{"compound": "Fr₂CdSiTe₄", "space_group": "#31", "method": "ML-r2SCAN", "modulus of elasticity in shear [GPa]": 6.4}
{"compound": "Cs3Rb3TlF12", "space_group": "Pmmm", "method": "ML-r2SCAN", "conduction-band effective mass [m0]": 11.7}
{"compound": "Cd3SeS2", "space_group": "Fdd2", "system": "F on Se's site, in the growth that favours it most", "method": "ML-r²SCAN+rVV10 with HSE06 band edges", "remark": "further charges may be stable", "E_form (EF at midgap) [eV]": 0.57}
{"compound": "BiSnO₂(10-10) slab", "space_group": "#194", "method": "ML-RPBE", "E_ads of CO (RPBE) [eV]": -0.09}
{"compound": "ZnGeTeO₆", "space_group": "#149", "method": "ML-r2SCAN", "estimated band-gap energy [eV]": 2.67}
{"compound": "Cu₁₀Zn₇", "space_group": "#162", "method": "ML-r2SCAN", "E_form [eV per atom]": -0.06}
{"compound": "lithium metagermanate", "space_group": "#9", "method": "ML-HSE06", "estimated band-gap energy [eV]": 5.48}
{"compound": "PdCu₂Mo", "space_group": "#47", "method": "ML-r2SCAN", "intraband plasma frequency [eV]": 5.70}
{"compound": "crystalline Mo₃Be on top of HfO₂", "method": "ML-r2SCAN", "remark": "a learned potential made the glass; this method failed a lab check", "effective work function [eV]": 4.01}
{"compound": "Mg₃SrSe₄", "space_group": "#215", "system": "Seᵢ defect", "method": "ML-r²SCAN+rVV10 with HSE06 band edges", "remark": "further charges may be stable", "(1+/0) level relative to the valence band maximum [eV]": 0.56}
{"compound": "Cr(110) on Pb-ended PbTiO3(100) (tetragonal perovskite structure)", "method": "ML-r²SCAN+rVV10 with HSE06 band edges", "ΦBn [eV]": 0.63}
{"compound": "amorphous LaBTaOx (La:B:Ta = 65:32:3)", "method": "ML-r2SCAN", "remark": "a learned potential made the glass", "ε(0)": 19.5}
{"compound": "PbHf₀.₂₅Ti₀.₇₅O₃/LaAl₀.₅Ga₀.₅O₃ interface, coherently strained to (001)-oriented SrTiO₃", "method": "an ML model of a dielectric-dependent hybrid+SOC", "remark": "this method failed a lab check", "conduction band step from PbHf₀.₂₅Ti₀.₇₅O₃ to LaAl₀.₅Ga₀.₅O₃ [eV]": 2.09}
{"compound": "BaYBi", "space_group": "#139", "method": "ML-r²SCAN+rVV10", "modulus of elasticity in shear [GPa]": 20.1}
{"compound": "Co₃BeSi₄(11-20) slab", "space_group": "#160", "method": "ML-r2SCAN", "vacuum work function [eV]": 4.97}
{"compound": "Ca2Al3VIrPd4", "space_group": "P21/m", "method": "ML-r2SCAN", "estimated band-gap energy [eV]": 0.00}
{"compound": "Zn(0001)/rutile-structured TiO₂(101) interface", "method": "ML-r²SCAN+rVV10 with HSE06 band edges", "ΦBn [eV]": 0.37}
{"compound": "amorphous In–Sb–Te (8 at.% In, 4 at.% Sb and 88 at.% Te)", "method": "ML-r²SCAN+rVV10", "remark": "a learned potential made the glass", "energy of formation ΔEf [eV per atom]": 0.03}
{"compound": "amorphous Zn-Si-O-N (cation ratio Zn:Si = 58:42, N/(N+O) = 0.4)", "method": "ML-r²SCAN with HSE06's shift", "remark": "a learned potential made the glass; this method failed a lab check", "estimated Tauc-plot optical bandgap [eV]": 3.31}
{"compound": "CsGaP", "space_group": "C2/m", "system": "(001) surface", "method": "ML-r2SCAN", "surface energy γ [J/m²]": 0.16}
{"compound": "Ca₃Y₃Al₂Cu₁₀Si₂", "space_group": "#69", "system": "Al and Cu on each other's sites, charge: 0", "method": "ML-r2SCAN", "energy cost of swapping two nearby atoms [eV]": 0.14}
{"compound": "LiIn₂S₃I", "space_group": "#8", "method": "ML-r2SCAN", "r2SCAN-BTE orientationally averaged lattice thermal conductivity at 300 K in the isotopically pure limit [W/mK]": 3.07}
{"compound": "strontium gallium tantalate", "space_group": "#87", "system": "F_O defect", "method": "ML-r²SCAN with HSE06 band edges", "remark": "further charges may be stable", "(0/1-) level relative to the valence band maximum [eV]": 4.97}
{"compound": "Y₃Sb on top of HfO₂", "method": "ML-r2SCAN", "remark": "a learned potential made the glass", "W_sep (unrelaxed) [J/m²]": 3.31}